Machine-learning estimates, not calculations

ML-predicted HSE06 predicts that the Li_i-F_O complex in rutile GeO2 in P4_2/mnm has an E_b for F_O^{•} + Li_i^{•} + 2 e⁻ → (F_O-Li_i)^{×} (isolated defects minus complex) of -0.14 eV. ML-HSE06 gives the Te_O-Ta_Al complex in α-Al2O3 an E_b for Ta_Al^{••} + Te_O^{•••} → (Ta_Al-Te_O)^{•••••} (isolated defects minus complex) of -1.36 eV. ML-estimated HSE06 gives the Cl_i-Cl_i complex in zircon-type ZrSiO4 an E_b for Cl_i^{•} + Cl_i^{•} → (Cl_i-Cl_i)^{••} (isolated defects minus complex) of 0.49 eV. ML-predicted HSE06 predicts that the Mn_i-Si_Hf complex in hafnon (HfSiO4) (remark: shallow levels aren't counted) has a (0/-1) level relative to the valence band maximum of 4.81 eV. surrogate HSE06 gives the Si_O-Ca_Si complex in alpha-quartz SiO2 an E_b for Ca_Si′ + Si_O^{••} → (Ca_Si-Si_O)^{•} (isolated defects minus complex) of 7.83 eV. ML-estimated HSE06 gives the Zn_Ca-C_Ca complex in fluorite CaF2 an E_b for C_Ca^{•••} + Zn_Ca^{•} → (C_Ca-Zn_Ca)^{••••} (isolated defects minus complex) of -0.17 eV. surrogate HSE06 gives the Cr_i-B_C complex in zinc-blende SiC an E_b for B_C^{×} + Cr_i^{••} → (B_C-Cr_i)^{••} (isolated defects minus complex) of 2.06 eV. ML-estimated r2SCAN predicts that vacancy-mediated indium diffusion on the nitrogen sublattice in rock-salt TiN has a migration barrier of 4.61 eV. surrogate HSE06 predicts that La on Be's site next to Y on Be's site in wurtzite BeO in P63mc (remark: shallow levels aren't counted) has a (+2/0) level's depth below the conduction band minimum of 2.44 eV. ML-r2SCAN predicts that Zr_i migration in zinc-blende GaAs (+4 charge state) has a migration barrier of 1.87 eV. ML-estimated HSE06 gives the Cd_Zr-C_O complex in monoclinic ZrHfO4 in Pc (ordered alloy phase) an E_b for C_O^{••} + Cd_Zr′′ → (C_O-Cd_Zr)^{×} (isolated defects minus complex) of 1.82 eV. ML-HSE06 gives Hf on Ga's site next to Te on Sb's site in zinc-blende GaSb in F-43m an E_b for Hf_Ga^{•} + Te_Sb^{•} + 2 e⁻ → (Hf_Ga-Te_Sb)^{×} (isolated defects minus complex) of 0.19 eV.